double perovskite lanthanum magnesium titanate
functional: ML-HSE06
static dielectric constant: 31.1

amorphous Ge21Si8Se71
functional: ML-r2SCAN+D3
remark: a learned potential made the glass
energy of formation: -0.20 eV/atom

tetragonal Np2MnNa3Se6 [P4mm], (001) surface
functional: ML-r2SCAN+rVV10
specific surface energy: 0.48 J m⁻²

NiP4O12 [P21]
functional: ML-r2SCAN+U
effective mass of holes: 9.8 m_e

Y5Sn3 in contact with SiGe(100)
functional: ML-r2SCAN with HSE06 band edges
remark: this method failed a lab check
electron Schottky barrier: 0.34 eV

glassy Si34.3Zr2.8Hf2.8O20.4N39.6
functional: ML-r2SCAN with HSE06's shift
remark: a learned potential made the glass; this method failed a lab check
predicted optical gap E_opt from Tauc extrapolation: 3.74 eV

Na3InO3 [P-1]
functional: ML-r2SCAN
formation energy: -1.60 eV/atom

film of trigonal GaAsO4(0001) on rhombohedral Ba3As2O8(01-12)
functional: ML-r2SCAN+rVV10
remark: this method failed a lab check
ideal work of separation: 1.28 J m⁻²

orthorhombic LuBaHO2 [Imma]
functional: ML-HSE06
predicted electronic band gap: 4.35 eV

orthorhombic ordered Ba1.5Ca0.5Si [Ibam], (123) surface, from the bulk band edges
functional: ML-r2SCAN
VBM depth below vacuum: 2.15 eV

TbBi2O4Br [P4/mmm], Fe on Tb's site
functional: ML-HSE06
remark: further charges may be stable; 4f levels left out
(0/-) CTL above the VBM: 1.81 eV

rhombohedral Zn9CaSr2Te11Se [R3m]
functional: ML-r2SCAN+rVV10
predicted electronic band gap: 1.43 eV